1. ZrB2 contact to AlGaAs2(001): ML-r²SCAN specific interfacial energy 1.58 J m-2
2. PtSn4 on ZnO(000-1): ML-r²SCAN specific interfacial energy 0.92 J m-2
3. HfW2 contact to Ge(111): ML-r²SCAN specific interfacial energy 0.46 J m-2
4. ErSi on BAs(001): ML-r²SCAN specific interfacial energy 0.21 J m-2
5. IrTe2 contact to AlGaN2(000-1): ML-r²SCAN specific interfacial energy 2.01 J m-2
6. PdSb on ZnO(0001): ML-r²SCAN specific interfacial energy 1.18 J m-2
7. V2AlC on GaN(10-10): ML-r²SCAN specific interfacial energy 0.81 J m-2
8. V2H contact to AlGaSb2(110): ML-r²SCAN specific interfacial energy 0.95 J m-2
9. CaBi2 contact to GaSb(100): ML-r²SCAN specific interfacial energy -0.21 J m-2
10. IrGe contact to 4H-SiC(000-1): ML-r²SCAN specific interfacial energy 1.24 J m-2
11. Zr5Si3 contact to β-Ga2O3(100): ML-r²SCAN specific interfacial energy -2.19 J m-2
12. VSi2 contact to c-BN(001): ML-r²SCAN specific interfacial energy 4.16 J m-2
13. ZrSi2 contact to CdSe(10-10): ML-r²SCAN specific interfacial energy -0.33 J m-2
14. CoSn2 on H-terminated diamond(001): ML-r²SCAN specific interfacial energy 0.61 J m-2
15. RhGe on β-Ga2O3(-201): ML-r²SCAN specific interfacial energy 1.58 J m-2
16. ErAs contact to GaSb(110): ML-r²SCAN specific interfacial energy 0.68 J m-2